Estimates for ideal, clean interfaces

| Compound | Method | Remark | Work of interfacial separation [J m-2] |
|---|---|---|---|
| orthorhombic CoGe2(110)/cubic AlAs(110) interface | ML-r2SCAN+rVV10 | this method failed a lab check: work of separation | 1.46 |
| Pm-3m HfRu(110) on I4/mcm Mo2B(211) | ML-r2SCAN+rVV10 | - | 4.6 |
| cubic V3Si(100)/scheelite CaWO4(101) interface | ML-r2SCAN+rVV10 | this method failed a lab check: work of separation | 1.28 |
| cubic TbHg(100)/tetragonal Ba4Sb2O(001) interface | ML-r2SCAN+rVV10 | this method failed a lab check: work of separation | 1.22 |
| Fm-3m NiSi2(111) on R-3 ZnTiO3(0001) | ML-r2SCAN+rVV10 | this method failed a lab check: work of separation | 1.13 |
| bcc Li(111)/fcc Ag(110) interface | ML-r2SCAN+rVV10 | - | 2.05 |
| Cmcm ScSi(010) on Fm-3m DyH2(111) | ML-r2SCAN+rVV10 | - | 1.46 |
| hexagonal Zn(0001)/cubic YH2(110) interface | ML-r2SCAN+rVV10 | - | 1.54 |